Surrogate-model predictions for real and hypothetical materials.

Task: estimate the ML-r2SCAN result for YZr9Al2GaSn2 in #123.
Answer: shear modulus 51 GPa

Q: What does ML-r2SCAN give for Ba2Ti4O9F2 in #12?
A: The shear modulus is 66 GPa.

Task: estimate the ML-r2SCAN result for Lu2Pd3In in P63/mmc.
Answer: shear modulus 39.9 GPa

Task: estimate the ML-r²SCAN+rVV10 result for Eu2Cu2SnSe5 in #12.
Answer: shear modulus 26.0 GPa

Task: estimate the ML-r²SCAN+U result for BeHg3As2Rh2O12 in #82.
Answer: shear modulus 54 GPa

Q: What does ML-r²SCAN+rVV10 give for LiY2Cu2SiAsPd2 in Cm?
A: The shear modulus is 48.4 GPa.

Q: What does ML-r2SCAN give for MgAlAsSe in #31?
A: The shear modulus is 26.8 GPa.

Task: estimate the ML-r2SCAN result for Sc2HfInC in Pmmm.
Answer: shear modulus 92 GPa

Q: What does ML-PBEsol give for Mg2ZrSc2GeIr4 in #71?
A: The shear modulus is 72 GPa.

Q: What does ML-r2SCAN give for Ta2MoPb in P42/n?
A: The shear modulus is 50 GPa.

Task: estimate the ML-r2SCAN result for SnPO4 in #176.
Answer: shear modulus 30.8 GPa

Q: What does ML-r2SCAN give for Zr6Pd7Fe16 in Fm-3m?
A: The shear modulus is 64 GPa.

Task: estimate the ML-r2SCAN result for La4Fe2Ge12Pt9Rh3 in #115.
Answer: shear modulus 47.1 GPa

Q: What does ML-PBEsol give for K3RaVO4 in R-3c?
A: The shear modulus is 15.4 GPa.

Task: estimate the ML-r²SCAN+rVV10 result for C5H4N4S in #72.
Answer: shear modulus 6.8 GPa

Task: estimate the ML-r2SCAN result for Ta10Al6B in #162.
Answer: shear modulus 113 GPa